Surrogate-model predictions

formula  functional  remark  result
Pm-3m MgAu(110) on Pm-3m LaSn3(100)  surrogate r2SCAN+rVV10  -  separation work 1.54 J/m²
vanadium nitride (100) (Fm-3m)/AgIn5Se8 (001) (P-42m) interface  surrogate r2SCAN+rVV10  this method failed a lab check: work of separation  separation work 0.7 J/m²
I41/a SrWO4(001) on P-3m1 BaMg2As2(0001)  surrogate r2SCAN+rVV10  -  separation work 0.7 J/m²
R-3m NaN3(11-20) on Pmn21 Cu2MgSiS4(010)  surrogate r2SCAN+rVV10  -  separation work 0.29 J/m²
sodium (100) (Im-3m)/Ir4Si5 (001) (P2_1/m) interface  surrogate r2SCAN+rVV10  -  separation work 1.43 J/m²
indium phosphide (110) (F-43m)/RbNdSe2 (0001) (R-3m) interface  surrogate r2SCAN+rVV10  -  separation work 0.23 J/m²
Fm-3m Cu(110) on Pa-3 PdAs2(100)  surrogate r2SCAN+rVV10  -  separation work 2.22 J/m²
Ba2Nb5O9 (001) (P4/mmm)/aluminum (110) (Fm-3m) interface  surrogate r2SCAN+rVV10  -  separation work 1.14 J/m²
Fm-3m Ag(111) on P42/mnm CrO2(101)  surrogate r2SCAN+rVV10  -  separation work 1.45 J/m²
P-6m2 WC(10-11) on P63/mmc NbSe2(0001)  surrogate r2SCAN+rVV10  -  separation work 1.93 J/m²
cerium (001)/Sr-terminated strontium hafnate (101) (orthorhombic perovskite structure)  surrogate r2SCAN+rVV10  this method failed a lab check: a work of adhesion's change between two substrates  ideal work of separation (W_sep) 1.27 J/m²
cerium (111)/calcium oxide (001) (rock salt structure)  surrogate r2SCAN+rVV10  this method failed a lab check: a work of adhesion's change between two substrates  ideal work of separation (W_sep) 1.01 J/m²
tantalum hemicarbide (0001) (P-3m1)/CoPt (001) (P4/mmm) interface  surrogate r2SCAN+rVV10  -  separation work 6.11 J/m²
BaPd (010) (Cmcm)/thulium (10-11) (P6_3/mmc) interface  surrogate r2SCAN+rVV10  -  separation work 1.45 J/m²
Pd3B (010) (Pnma)/hafnium (10-10) (P6_3/mmc) interface  surrogate r2SCAN+rVV10  -  separation work 4.84 J/m²
Pca21 ZrO2(100) on Fm-3m RbI(110)  surrogate r2SCAN+rVV10  -  separation work 0.43 J/m²
R-3m LiPb(01-12) on R3m NiS(02-21)  surrogate r2SCAN+rVV10  -  separation work 1.35 J/m²
Pm-3m RuAl(100) on I4/mcm TiSb2(110)  surrogate r2SCAN+rVV10  -  separation work 4.12 J/m²
LiZn (111) (Fd-3m)/zirconium monosulfide (001) (P4/nmm) interface  surrogate r2SCAN+rVV10  -  separation work 0.76 J/m²
P63/mmc Zr(0001) on Pm-3m YZn(111)  surrogate r2SCAN+rVV10  -  separation work 2.76 J/m²
tungsten diphosphide (010) (Cmc2_1)/ThNi2 (0001) (P6/mmm) interface  surrogate r2SCAN+rVV10  -  separation work 3.98 J/m²
P2/c GdTaO4(001) on P63/mmc WSe2(0001)  surrogate r2SCAN+rVV10  -  separation work 0.31 J/m²
Pm-3m HoHg(110) on Fm-3m CaS(100)  surrogate r2SCAN+rVV10  this method failed a lab check: work of separation  separation work 0.88 J/m²
bismuth oxybromide (001) (P4/nmm)/molybdenum disulfide (0001) (P6_3/mmc) interface  surrogate r2SCAN+rVV10  -  separation work 0.26 J/m²